The following values are all machine-learning estimates of the named functional's results, rather than calculations or measurements. Some random noise has been added.

If you need the binding energy (separated minus paired, all defects neutral) for SiGe containing the N_i defect and W at an interstitial site as nearest neighbours, ML-predicted HSE06 gives 1.46 eV.
Property: pairing energy (isolated neutral defects minus neutral pair, positive if bound); system: α-Al2O3 with the Sb_O substitutional defect sitting right next to Cr occupying one Al site; ML-predicted HSE06 value: 1.0 eV.
Question: For an interstitial Nb atom at the interface between Pt2Ge and Si(001) (remark: an idealized interface), what is the segregation energy (energy change on moving the dopant from inside the semiconductor to its most stable interface site) in ML-predicted r2SCAN? Answer: about -2.79 eV.
The interface segregation energy (referenced to the dopant inside the semiconductor, negative if the best interface site attracts it) obtained with ML-predicted r2SCAN for Zn on a host lattice site at the interface that SiGe(110) forms with ErZn12 (remark: an idealized interface) is -1.0 eV.
According to ML-predicted r2SCAN+rVV10, the relaxed film-substrate work of separation for the Pt(111)/A-type sesquioxide-type La2O3(0001) junction incorporating H at 0.31 monolayer coverage (remark: this method failed a lab check: a work of adhesion's change between two substrates) equals 1.3 J/m2.
The pair binding energy (energy of the isolated neutral defects minus that of the neutral pair) obtained with ML-predicted HSE06 for a complex of an extra Ni atom on the monolayer and an extra Zn atom on the monolayer at nearest-neighbour separation in monolayer MoTe2 is 0.82 eV.
We consider ZrO2(110) (polar orthorhombic hafnia structure) covered first with 5.4e14 Si atoms per square centimetre and then with W(110) (remark: not checked against measurements), for which the ML-predicted r2SCAN work of separation after relaxation is about 1.2 J/m².
The entry for a substitutional Be atom at the boundary between Ge(111) and a film of Pt3Si (cementite type) (remark: an idealized interface) records the ML-predicted r2SCAN bulk-to-interface transfer energy (dopant energy at the best interface site minus that in the semiconductor) as -1.2 eV.
